Estimated by a model fitted to DFT

compound & theory & remark & work of separation W$_{sep}$ [J m⁻²] \\
\hline
Pr$_2$O$_2$Se(0001) grown on Ba$_2$ZnN$_2$(001) & ML-predicted r²SCAN+rVV10 & - & 0.79 \\
InTe(100) grown on Cs(110) & ML-predicted r²SCAN+rVV10 & - & 0.75 \\
Zn(0001) on RuO2(110) (rutile structure) & ML-predicted r²SCAN+rVV10 & this method has passed no lab check, and failed one on pairs that react & 1.6 \\
YGa$_2$(10-11) grown on hexagonal MoS$_2$(0001) & ML-predicted r²SCAN+rVV10 & this method failed a lab check: work of separation & 0.6 \\
Al(110) grown on In(101) & ML-predicted r²SCAN+rVV10 & - & 1.26 \\
Mg(10-10) grown on AgGaS$_2$(101) & ML-predicted r²SCAN+rVV10 & this method failed a lab check: work of separation & 1.41 \\
BaSe$_3$(100) grown on LaP(100) & ML-predicted r²SCAN+rVV10 & - & 0.96 \\
TaGe$_2$(0001) grown on hexagonal Co(0001) & ML-predicted r²SCAN+rVV10 & - & 3.82 \\
Pnma Ni2Si(001) on P63/mmc Er(0001) & ML-predicted r²SCAN+rVV10 & - & 3.93 \\
PtCoO$_2$(01-12) grown on Ti$_3$Se$_4$(10-10) & ML-predicted r²SCAN+rVV10 & - & 1.81 \\
BaNb$_4$O$_6$(100) grown on Nd$_2$O$_2$Se(01-11) & ML-predicted r²SCAN+rVV10 & this method failed a lab check: work of separation & 1.58 \\
NiB(010) grown on Ba$_2$BiSbO$_6$(01-12) & ML-predicted r²SCAN+rVV10 & this method failed a lab check: work of separation & 0.72 \\
TbHg(111) grown on YIr$_2$(111) & ML-predicted r²SCAN+rVV10 & - & 4.28 \\
Sn(100) on KBr(110) (rock salt structure) & ML-predicted r²SCAN+rVV10 & this method failed a lab check: a work of adhesion's change between two substrates & 0.31 \\
Na(110) grown on MgWO$_4$(110) & ML-predicted r²SCAN+rVV10 & this method failed a lab check: work of separation & 0.98 \\
NbSb$_2$(20-1) grown on Nb(100) & ML-predicted r²SCAN+rVV10 & - & 2.87 \\
NaNO$_3$(11-20) grown on Ag$_2$SeO$_4$(001) & ML-predicted r²SCAN+rVV10 & - & 0.52 \\
Fm-3m Au(100) on P63/mmc CuS(0001) & ML-predicted r²SCAN+rVV10 & - & 1.62 \\
HfO$_2$(101) (tetragonal zirconia type)/Al$_3$Sc(111) interface & ML-predicted r²SCAN+rVV10 & this method failed a lab check: a work of adhesion's change between two substrates & 1.3 \\
Fm-3m Th(100) on Amm2 BaTiO3(100) & ML-predicted r²SCAN+rVV10 & this method failed a lab check: work of separation & 2.21 \\
hexagonal NbN(10-10) grown on W$_2$B(211) & ML-predicted r²SCAN+rVV10 & - & 3.24 \\
MnTe(0001) grown on AlAs(111)B & ML-predicted r²SCAN+rVV10 & - & 0.77 \\
Fm-3m CoO(100) on Pbcn CaB2O4(001) & ML-predicted r²SCAN+rVV10 & - & 0.67 \\
YRh$_2$(111) grown on Mo(110) & ML-predicted r²SCAN+rVV10 & - & 3.78 \\
Mg(10-11) grown on TiO$_2$(101) [I4$_1$/amd] & ML-predicted r²SCAN+rVV10 & this method failed a lab check: work of separation & 1.46 \\
CuZn(110) on AlN(11−20) (wurtzite structure) & ML-predicted r²SCAN+rVV10 & this method failed its lab check & 1.57 \\
ScGe(001) grown on Ir$_3$Si(110) & ML-predicted r²SCAN+rVV10 & - & 4.5 \\
PtGe$_2$(110) grown on RuTe$_2$(100) & ML-predicted r²SCAN+rVV10 & this method failed a lab check: work of separation & 1.25 \\
bismite-structured Bi$_2$O$_3$(010)/Rh(001) interface & ML-predicted r²SCAN+rVV10 & this method failed a lab check: a work of adhesion's change between two substrates & 1.24 \\
F-43m ZnSe(100) on R-3m NaInSe2(10-14) & ML-predicted r²SCAN+rVV10 & - & 0.64 \\
Pm-3m PrMg(111) on R-3 La4Ti3O12(01-12) & ML-predicted r²SCAN+rVV10 & this method failed a lab check: work of separation & 2.18 \\
MgPd(111) grown on RbHoS$_2$(0001) & ML-predicted r²SCAN+rVV10 & this method failed a lab check: work of separation & 0.43 \\